Machine-learning estimates, not calculations

- Fm-3m PtIn2(110) on P-62m Pd2Ge(10-10): estimated r2SCAN+rVV10 work of separation W_sep 2.31 J/m2
- trigonal Ta2C (01-11)/tetragonal WSi2 (101) junction: estimated r2SCAN+rVV10 work of separation W_sep 3.66 J/m2
- cubic PdCu3 (100)/orthorhombic TiSi (110) junction: estimated r2SCAN+rVV10 work of separation W_sep 3.31 J/m2
- tetragonal Ta2Ni (110)/hexagonal LaBr3 (11-20) junction: estimated r2SCAN+rVV10 (remark: this method failed a lab check: work of separation) work of separation W_sep 1.08 J/m2